Values estimated by a neural network for materials that may not exist (not simulated directly)

GaAs0.375Sb0.625/Hg0.4375Cd0.4375Mg0.125S0.6875Se0.125Te0.1875 on InAs0.875P0.125(001) by ML-HSE06 + spin-orbit coupling (remark: this method failed a lab check) => hole barrier from the first layer into the second 1.04 eV
In₀.₆₂₅Ga₀.₃₇₅As₀.₆₂₅P₀.₃₇₅/Hg₀.₄₃₇₅Zn₀.₂₅Mg₀.₃₁₂₅Se heterojunction on a (110) GaSb substrate by ML-HSE06 + spin-orbit coupling (remark: this method failed a lab check) => hole barrier from the first layer into the second 0.69 eV
In0.875Ga0.125As/GaAs on GaAs(001) by ML-HSE06 + spin-orbit coupling (remark: this method failed a lab check) => hole barrier from the first layer into the second 0.31 eV
InAs/In₀.₈₇₅Al₀.₁₂₅As₀.₄₃₇₅P₀.₅₆₂₅ heterojunction on a (110) GaSb substrate by ML-HSE06 + spin-orbit coupling (remark: this method failed a lab check) => hole barrier from the first layer into the second 0.16 eV
In₀.₁₂₅Ga₀.₈₇₅As₀.₈₁₂₅P₀.₁₈₇₅/In₀.₁₂₅Al₀.₈₇₅As₀.₆₂₅P₀.₃₇₅ heterojunction on a (001) AlAs substrate by ML-HSE06 + spin-orbit coupling (remark: this method failed a lab check) => hole barrier from the first layer into the second 0.57 eV
Al₀.₀₆₂₅Ga₀.₉₃₇₅As₀.₄₃₇₅Sb₀.₅₆₂₅/In₀.₄₃₇₅Al₀.₁₈₇₅Ga₀.₃₇₅As₀.₃₇₅P₀.₆₂₅ heterojunction on a (110) InP substrate by ML-HSE06 + spin-orbit coupling (remark: this method failed a lab check) => hole barrier from the first layer into the second 0.68 eV
InₓAl₁₋ₓAs (x = 0.5)/InAs heterojunction on a (110) InAs₀.₉₃₇₅Sb₀.₀₆₂₅ substrate by ML-HSE06 + spin-orbit coupling (remark: this method failed a lab check) => hole barrier from the first layer into the second -0.11 eV
Cd0.375Mg0.625Te/Hg0.4375Zn0.5625Te on CdTe(110) by ML-HSE06 + spin-orbit coupling (remark: this method failed a lab check) => hole barrier from the first layer into the second -0.73 eV
GaSb/GaP on AlAs0.5625P0.4375(001) by ML-HSE06 + spin-orbit coupling (remark: this method failed a lab check) => hole barrier from the first layer into the second 1.51 eV
MgS₁₋ₓTeₓ (x = 0.25)/In₀.₂₅Ga₀.₇₅As₀.₂₅Sb₀.₇₅ heterojunction on a (001) InAs substrate by ML-HSE06 + spin-orbit coupling (remark: this method failed a lab check) => hole barrier from the first layer into the second -1.69 eV
In0.375Al0.1875Ga0.4375As/Hg0.6875Mg0.3125S on GaAs(001) by ML-HSE06 + spin-orbit coupling (remark: this method failed a lab check) => hole barrier from the first layer into the second 0.97 eV
Si0.5Ge0.5/Si0.8125Ge0.1875 on Si0.03125Ge0.96875(001) by ML-HSE06 + spin-orbit coupling (remark: this method failed a lab check) => hole barrier from the first layer into the second 0.14 eV
GaAs0.5Sb0.5/In0.1875Al0.8125As0.5625Sb0.4375 on InP(110) by ML-HSE06 + spin-orbit coupling (remark: this method failed a lab check) => hole barrier from the first layer into the second 0.34 eV
Al₀.₅₆₂₅Ga₀.₄₃₇₅As₀.₆₈₇₅P₀.₃₁₂₅/ZnSe₁₋ₓTeₓ (x = 0.1875) heterojunction on a (001) Si₀.₇₈₁₂₅Ge₀.₂₁₈₇₅ substrate by ML-HSE06 + spin-orbit coupling (remark: this method failed a lab check) => hole barrier from the first layer into the second 0.13 eV
ZnₓCd₁₋ₓSe (x = 0.3125)/Hg₀.₂₅Zn₀.₂₅Cd₀.₀₆₂₅Mg₀.₄₃₇₅Se heterojunction on a (001) Zn₀.₃₇₅Cd₀.₆₂₅Se substrate by ML-HSE06 + spin-orbit coupling (remark: this method failed a lab check) => hole barrier from the first layer into the second 0.16 eV
InAs/GaAs₁₋ₓSbₓ (x = 0.5625) heterojunction on a (001) GaAs substrate by ML-HSE06 + spin-orbit coupling (remark: this method failed a lab check) => hole barrier from the first layer into the second -0.35 eV
Si₁₋ₓGeₓ (x = 0.03125)/Si₁₋ₓGeₓ (x = 0.53125) heterojunction on a (001) Si substrate by ML-HSE06 + spin-orbit coupling (remark: this method failed a lab check) => hole barrier from the first layer into the second -0.52 eV
InₓGa₁₋ₓAs (x = 0.9375)/InₓAl₁₋ₓAs (x = 0.375) heterojunction on a (001) In₀.₂₅Ga₀.₇₅As substrate by ML-HSE06 + spin-orbit coupling (remark: this method failed a lab check) => hole barrier from the first layer into the second 0.50 eV
InAs₁₋ₓPₓ (x = 0.9375)/InₓAl₁₋ₓSb (x = 0.125) heterojunction on a (001) InP₀.₈₁₂₅Sb₀.₁₈₇₅ substrate by ML-HSE06 + spin-orbit coupling (remark: this method failed a lab check) => hole barrier from the first layer into the second -0.74 eV
In₀.₃₁₂₅Ga₀.₆₈₇₅As₀.₈₁₂₅Sb₀.₁₈₇₅/ZnTe heterojunction on a (001) GaSb substrate by ML-HSE06 + spin-orbit coupling (remark: this method failed a lab check) => hole barrier from the first layer into the second 0.43 eV
In₀.₁₈₇₅Ga₀.₈₁₂₅As₀.₂₅P₀.₇₅/AlₓGa₁₋ₓAs (x = 0.125) heterojunction on a (001) GaAs substrate by ML-HSE06 + spin-orbit coupling (remark: this method failed a lab check) => hole barrier from the first layer into the second -0.20 eV
In0.9375Ga0.0625As/Hg0.1875Zn0.8125Se0.625Te0.375 on AlAs(001) by ML-HSE06 + spin-orbit coupling (remark: this method failed a lab check) => hole barrier from the first layer into the second 0.38 eV
In0.8125Ga0.1875As/In0.3125Ga0.6875As on InP(001) by ML-HSE06 + spin-orbit coupling (remark: this method failed a lab check) => hole barrier from the first layer into the second 0.02 eV
In0.875Al0.125As/In0.625Ga0.375As on InP(110) by ML-HSE06 + spin-orbit coupling (remark: this method failed a lab check) => hole barrier from the first layer into the second 0.04 eV
InAs/ZnₓCd₁₋ₓSe (x = 0.75) heterojunction on a (001) GaAs substrate by ML-HSE06 + spin-orbit coupling (remark: this method failed a lab check) => hole barrier from the first layer into the second 1.12 eV
Al₀.₈₇₅Ga₀.₁₂₅As₀.₃₁₂₅P₀.₆₈₇₅/Al₀.₆₂₅Ga₀.₃₇₅As₀.₈₇₅Sb₀.₁₂₅ heterojunction on a (001) GaP substrate by ML-HSE06 + spin-orbit coupling (remark: this method failed a lab check) => hole barrier from the first layer into the second -0.89 eV
In₀.₇₅Ga₀.₂₅As₀.₄₃₇₅P₀.₅₆₂₅/In₀.₅₆₂₅Ga₀.₄₃₇₅As₀.₈₁₂₅Sb₀.₁₈₇₅ heterojunction on a (110) InP substrate by ML-HSE06 + spin-orbit coupling (remark: this method failed a lab check) => hole barrier from the first layer into the second -0.51 eV
HgₓZn₁₋ₓTe (x = 0.3125)/Al₀.₉₃₇₅In₀.₀₆₂₅As₀.₀₆₂₅Sb₀.₉₃₇₅ heterojunction on a (001) GaSb substrate by ML-HSE06 + spin-orbit coupling (remark: this method failed a lab check) => hole barrier from the first layer into the second -0.06 eV
Hg0.6875Zn0.1875Cd0.125Te/CdTe on CdTe(110) by ML-HSE06 + spin-orbit coupling (remark: this method failed a lab check) => hole barrier from the first layer into the second 0.35 eV
In₀.₀₆₂₅Al₀.₆₈₇₅Ga₀.₂₅As/AlₓGa₁₋ₓAs (x = 0.3125) heterojunction on a (001) GaAs substrate by ML-HSE06 + spin-orbit coupling (remark: this method failed a lab check) => hole barrier from the first layer into the second -0.19 eV
In0.25Ga0.75As0.0625P0.9375/Zn0.625Cd0.375S on GaAs(110) by ML-HSE06 + spin-orbit coupling (remark: this method failed a lab check) => hole barrier from the first layer into the second 1.08 eV
AlAs₁₋ₓSbₓ (x = 0.75)/GaAs₁₋ₓSbₓ (x = 0.8125) heterojunction on a (001) In₀.₆₈₇₅Ga₀.₃₁₂₅As substrate by ML-HSE06 + spin-orbit coupling (remark: this method failed a lab check) => hole barrier from the first layer into the second -0.49 eV